Estimates for ideal, clean interfaces

{"compound": "film of TiSb₂(112) on Ti(0001)", "method": "ML-r2SCAN+rVV10", "interfacial work of separation [J/m2]": 3.06}
{"compound": "film of PtSi(011) on Rb₂TeCl₆(100)", "method": "ML-r2SCAN+rVV10", "remark": "this method failed a lab check: work of separation", "interfacial work of separation [J/m2]": 0.46}
{"compound": "R-3 MnTiO3(01-12) on P4/nmm WO3(001)", "method": "ML-r2SCAN+rVV10", "interfacial work of separation [J/m2]": 0.88}
{"compound": "film of ZrC(100) on LuPd(110)", "method": "ML-r2SCAN+rVV10", "interfacial work of separation [J/m2]": 2.35}
{"compound": "film of WSi₂(110) on Bi₂Te₃(0001)", "method": "ML-r2SCAN+rVV10", "remark": "this method failed a lab check: work of separation", "interfacial work of separation [J/m2]": 1.48}
{"compound": "P42/nmc HfO2(101) on Fm-3m SnF3(111)", "method": "ML-r2SCAN+rVV10", "interfacial work of separation [J/m2]": 0.94}
{"compound": "Cmcm ZrSi2(021) on I4/mcm Ir3Si(110)", "method": "ML-r2SCAN+rVV10", "interfacial work of separation [J/m2]": 5.3}
{"compound": "film of GaS(0001) on Li₃N(101̄0)", "method": "ML-r2SCAN+rVV10", "interfacial work of separation [J/m2]": 0.37}
{"compound": "film of CaNb₂O₄(010) on trigonal GeO₂(101̄0)", "method": "ML-r2SCAN+rVV10", "interfacial work of separation [J/m2]": 2.2}
{"compound": "Ca(001) on Sr-ended SrHfO3(010) (orthorhombic perovskite structure)", "method": "ML-r2SCAN+rVV10", "remark": "this method failed a lab check: a work of adhesion's change between two substrates", "interfacial work of separation [J/m2]": 0.62}
{"compound": "film of Ag₃Sn(100) on Ti₂Se(010)", "method": "ML-r2SCAN+rVV10", "interfacial work of separation [J/m2]": 1.99}
{"compound": "I4/mcm Zr2Ni(110) on P-3m1 Ti2O(01-11)", "method": "ML-r2SCAN+rVV10", "interfacial work of separation [J/m2]": 3.22}
{"compound": "film of Pa(110) on hexagonal NbN(101̄1)", "method": "ML-r2SCAN+rVV10", "interfacial work of separation [J/m2]": 4.04}
{"compound": "film of NiB(111) on YSi(010)", "method": "ML-r2SCAN+rVV10", "interfacial work of separation [J/m2]": 2.8}
{"compound": "film of ZrSi₂(001) on Na₂O(110)", "method": "ML-r2SCAN+rVV10", "remark": "this method failed a lab check: work of separation", "interfacial work of separation [J/m2]": 1.32}
{"compound": "film of FeAl₃Si₂(001) on SmRh(111)", "method": "ML-r2SCAN+rVV10", "interfacial work of separation [J/m2]": 3.8}